ML estimates for possibly hypothetical materials

With ML-r2SCAN+rVV10, we obtain for amorphous Al86Ca14 oxide (remark: a learned potential made the glass) an E_form of -3.26 eV atom⁻¹. With ML-DFT (r2SCAN), we obtain for Ca3PdAu [Pnma, #62] an electrical resistivity at 300 K of 26.2 μΩ cm. With ML-r2SCAN+U+rVV10 and HSE06, we obtain for FrMnBr3 [P63/mmc, #194] an electronic part of the relative permittivity (εel) of 3.29. With ML-DFT (r2SCAN), we obtain for a largely disordered Mg3Nb electrode on ZrO2, with 2 interfacial O atoms per nm² (remark: a learned potential made the glass) an unrelaxed work of separation of 3.31 J m⁻². Calculations on Ge and Os on each other's sites in OsGe3O8 [Immm] (charge: 0) with ML-DFT (r2SCAN) yield an E_f (close antisite pair) of -0.06 eV. With ML-r2SCAN with HSE06's shift, we obtain for amorphous tin niobium oxide (Sn0.69Nb0.31O2.155) (remark: a learned potential made the glass; this method failed a lab check) an estimated Tauc optical gap of 3.44 eV. Calculations on an amorphous SiO2–HfO2 dielectric stack incorporating a layer of Ba–U–O with cation fractions of 50% Ba and 50% U with ML-DFT (r2SCAN) (remark: a learned potential made the glass; this method failed a lab check; the HfO2 is largely crystalline) yield a ΔVth of -0.599 V. With ML-DFT (r2SCAN), we obtain for a SrAgGa2Al(001) slab [I-4m2, #119] an E_vac − EF of 2.65 eV. With ML-hybrid DFT (HSE06), we obtain for KPbTiTaO6 [P4/mmm, #123] an estimated energy band gap of 3.02 eV. With ML-r2SCAN with HSE06 band edges, we obtain for a P interstitial in silica [P3221, #154] (at the allowed chemical potentials that minimize its formation energy) (remark: further charges may be stable) a defect formation energy with EF halfway between the VBM and CBM of 5.41 eV. Calculations on Fr4Li2Ca3Ti3O12 [P21, #4] with ML-DFT (r2SCAN) (remark: without LO-TO splitting) yield a highest-frequency Γ mode without LO–TO splitting of 814 1/cm. With ML-r2SCAN+D3, we obtain for a-Se-Te-Ge-Sb-As (27 at.% Te, 15 at.% Ge, 10 at.% Sb and 8 at.% As, balance Se) (remark: a learned potential made the glass) an estimated band gap Eg excluding band-tail states of 1.34 eV. Calculations on ZnCo4 [I4/m] with ML-DFT (r2SCAN) yield a ΔHf of 0.04 eV atom⁻¹. With ML-DFT (r2SCAN), we obtain for ZrSnO3 [R3m, #160] a rigidity modulus of 51 GPa. With ML-HSE06+SOC, we obtain for InGaAs (In fraction 0.8125)/InAsP (P fraction 0.5) on a (001) GaSb substrate (remark: this method failed a lab check) a band offset CBM(InAs0.5P0.5) − CBM(In0.8125Ga0.1875As) of 0.24 eV. Calculations on the 1L SnSe/Td-MoTe2 interface with ML-r2SCAN+rVV10 with HSE06 band edges (remark: this method failed a lab check) yield an Ec − EF at the interface of 1.36 eV.